{"compound": "a-As26Se6Si14Te54", "method": "ML-HSE06", "remark": "a learned potential made the glass", "predicted gap without tail states [eV]": 1.58}
{"compound": "CoNbO4", "space_group": "I41md", "system": "Ba on O's site", "method": "ML-r2SCAN+rVV10 with HSE06 band edges", "remark": "further charges may be stable", "E(0/-) - E_VBM [eV]": 2.31}